Estimates for ideal, clean interfaces

surrogate r²SCAN+rVV10 run on P63/mcm Zr5Ge3(10-10) on Fd-3m PrPt2(100) finished: work of separation = 3.45 J m-2
surrogate r²SCAN+rVV10 run on fcc Al (111) on a trigonal TiTe2 (0001) substrate finished: work of separation = 0.61 J m-2
surrogate r²SCAN+rVV10 run on trigonal SrMg2N2 (0001) on a tetragonal CuAlS2 (101) substrate finished: work of separation = 1.22 J m-2
surrogate r²SCAN+rVV10 run on orthorhombic ZrGe2 (010) on an orthorhombic Li2PdO2 (001) substrate (remark: this method failed a lab check: work of separation) finished: work of separation = 1.97 J m-2
surrogate r²SCAN+rVV10 run on P63/mmc Zr2InN(0001) on P-3m1 SrMg2Sb2(0001) (remark: this method failed a lab check: work of separation) finished: work of separation = 1.68 J m-2
surrogate r²SCAN+rVV10 run on tetragonal Hf2Si (211) on a tetragonal Fe2B (101) substrate finished: work of separation = 4.05 J m-2
surrogate r²SCAN+rVV10 run on rhombohedral RbSmSe2 (0001) on a cubic GaN (110) substrate finished: work of separation = 0.43 J m-2
surrogate r²SCAN+rVV10 run on hexagonal Ru (10-10) on a hexagonal La10Si8O3 (10-10) substrate finished: work of separation = 3.92 J m-2
surrogate r²SCAN+rVV10 run on hexagonal VB2 (10-12) on an anti-ThCr2Si2-type Gd2BiO2 (001) substrate finished: work of separation = 2.74 J m-2
surrogate r²SCAN+rVV10 run on P-3m1 La2O3(0001) on R-3m KLuS2(0001) finished: work of separation = 0.29 J m-2
surrogate r²SCAN+rVV10 run on Ca (111) on ZrO2-terminated cubic perovskite-structured BaZrO3 (001) (remark: this method failed a lab check: a work of adhesion's change between two substrates) finished: work of separation = 1.23 J m-2
surrogate r²SCAN+rVV10 run on antifluorite Mg2Si (110) on a monoclinic Ga2Se3 (010) substrate finished: work of separation = 0.97 J m-2
surrogate r²SCAN+rVV10 run on tetragonal AlGaAs2 (112) [zincblende (110)] on an orthorhombic SrZrO3 (001) substrate finished: work of separation = 1.58 J m-2
surrogate r²SCAN+rVV10 run on Al (111) on β-NaFeO2-structured MgSiN2 (100) (remark: this method failed its lab check) finished: work of separation = 1.87 J m-2
surrogate r²SCAN+rVV10 run on Pnma LaGaO3(100) on Pnma SrTa2O6(001) finished: work of separation = 1.68 J m-2
surrogate r²SCAN+rVV10 run on Zn (0001) on Ta-terminated ε-Fe2N-structured Ta2N (10−11) (remark: this method has passed no lab check, and failed one on pairs that react) finished: work of separation = 3.43 J m-2
surrogate r²SCAN+rVV10 run on B2 ErMg (111) on an orthorhombic TlI (010) substrate (remark: this method failed a lab check: work of separation) finished: work of separation = 1.56 J m-2
surrogate r²SCAN+rVV10 run on cubic LaCd (110) on a tetragonal Ba2PbO4 (110) substrate (remark: this method failed a lab check: work of separation) finished: work of separation = 3.36 J m-2
surrogate r²SCAN+rVV10 run on rhombohedral BaGeF6 (10-10) on a rhombohedral NdAlO3 (11-20) substrate finished: work of separation = 0.67 J m-2
surrogate r²SCAN+rVV10 run on ZrSi2-type HfGe2 (010) on a hexagonal In2Se3 (10-10) substrate (remark: this method failed a lab check: work of separation) finished: work of separation = 1.34 J m-2
surrogate r²SCAN+rVV10 run on P63/mmc VP(10-10) on Pa-3 RuTe2(100) (remark: this method failed a lab check: work of separation) finished: work of separation = 1.32 J m-2
surrogate r²SCAN+rVV10 run on Pm-3m ZrRh3(100) on Pm-3m TaIr3(100) finished: work of separation = 7.35 J m-2
surrogate r²SCAN+rVV10 run on C15 YPt2 (110) on a hexagonal Mg (0001) substrate finished: work of separation = 2.68 J m-2
surrogate r²SCAN+rVV10 run on Pm-3m ThRh3(100) on Pnma Sb2Se3(100) (remark: this method failed a lab check: work of separation) finished: work of separation = 2.61 J m-2
surrogate r²SCAN+rVV10 run on Pm-3m LaSn3(100) on P63mc ZnO(10-10) (remark: this method failed a lab check: work of separation) finished: work of separation = 1.6 J m-2
surrogate r²SCAN+rVV10 run on Pm-3m Ti3AlC(100) on Fm-3m ThSe(100) finished: work of separation = 2.68 J m-2
surrogate r²SCAN+rVV10 run on Pt3Sn (111) on TiAl-terminated antiperovskite-structured Ti3AlN (001) (remark: this method has passed no lab check, and failed one on pairs that react) finished: work of separation = 3.73 J m-2
surrogate r²SCAN+rVV10 run on orthorhombic Pt3Ge2 (100) on a cubic TbHg (110) substrate finished: work of separation = 3.19 J m-2
surrogate r²SCAN+rVV10 run on hexagonal Ru (10-10) on a tetragonal BaTiO3 (210) substrate (remark: this method failed a lab check: work of separation) finished: work of separation = 2.08 J m-2
surrogate r²SCAN+rVV10 run on Cmcm AgCuS(010) on I-42d CuGaTe2(110) finished: work of separation = 0.42 J m-2
surrogate r²SCAN+rVV10 run on cubic CoSi2 (110) on a tetragonal MgH2 (100) substrate (remark: this method failed a lab check: work of separation) finished: work of separation = 1.68 J m-2
surrogate r²SCAN+rVV10 run on hexagonal TaSi2 (10-10) on a monoclinic LaVO4 (001) substrate (remark: this method failed a lab check: work of separation) finished: work of separation = 1.63 J m-2